According to ML-DFT-r2SCAN, Mn3Ge (#139) has a spin polarization at the Fermi level of -12 %.
According to ML-r2SCAN with HSE06 band edges, a film of YGe on AlN(000-1) (remark: this method failed a lab check) has a barrier height ΦBp of 2.96 eV.
According to ML-r2SCAN shifted to the HSE06 gap, TcVS4 (#57) has a predicted onset–gap separation (E_onset − E_gap) of 0.217 eV.
At the ML-r2SCAN+U shifted to the HSE06 gap level, NiBaAsO4 (#148) shows a constringence of 35.2.